Estimates from a network trained on simulations for materials that may not exist (not calculations)

According to ML-r2SCAN+rVV10 with HSE06 band edges, the Mg_In defect in AgAsIn2S2 [#119] (remark: further charges may be stable) has a (−1/0) level relative to the valence band maximum of 0.06 eV.
According to ML-r2SCAN+rVV10 with HSE06 band edges, LaCuO2(01-12)/BP(110) has a ΔEv (LaCuO2 relative to BP) of -0.96 eV.
According to ML-DFT-r2SCAN, B66Nb34 glass (remark: a learned potential made the glass) has a mass density (ρ) of 6.59 g/cm3.
At the ML-DFT-r2SCAN level, La7Zn2Pd8PtAu4 [C2/m] shows an estimated bandgap of 0.00 eV.
According to ML-r2SCAN+rVV10, N48Y45O7 glass (ρ = 2.838 g/cm³) (remark: a learned potential made the glass) has a modulus of elasticity of 149 GPa.
According to ML-r2SCAN+rVV10, a film of TbZn(100) on cubic CdSe(110) (remark: this method failed a lab check) has a work of interfacial separation of 2.05 J/m^2.
According to ML-r2SCAN+U, Pb2ZrTcO6 [R3] has a shear modulus G of 48.4 GPa.
According to ML-r2SCAN+rVV10, 60.5In2O3-16.8ZrO2-7.6Ga2O3-15.1SnO2 glass (mol%) (remark: a learned potential made the glass) has a mass density (ρ) of 6.57 g/cm3.
According to ML-DFT-r2SCAN, Ag in dilute solid solution in Re [#194] has an E_sol relative to the pure solute element of 1.84 eV.
According to ML-DFT-r2SCAN, the Cr4GaNa4S12Sb (10-1) surface [#2] has a specific surface energy of 0.44 J/m^2.
According to ML-DFT-r2SCAN, BeCdS2 [#122] (at 300 K) has a κ_lat without phonon-isotope scattering of 9.4 W/(m K).
According to ML-r2SCAN+rVV10, Fm-3m Pd(100) on I-42m Cu2CdGeTe4(001) (remark: this method failed a lab check) has a work of interfacial separation of 2.24 J/m^2.